Machine-learning estimates, not calculations

* Pm-3m BaNbO3(110) on I4/mmm Bi2O2Se(103): ML-estimated r2SCAN+rVV10 (remark: this method failed a lab check: work of separation) W_sep 1.73 J/m²
* aluminum(001) deposited on Ti-terminated titanium aluminum carbide 312 (0001): ML-estimated r2SCAN+rVV10 (remark: this method has passed no lab check, and failed one on pairs that react) W_sep 3.99 J/m²
* P63/mmc Ti2AlC(0001) on Pa-3 PdSb2(100): ML-estimated r2SCAN+rVV10 W_sep 3.14 J/m²
* Pnma Ir3Si4(100) on top of Im-3m niobium(110): ML-estimated r2SCAN+rVV10 W_sep 4.06 J/m²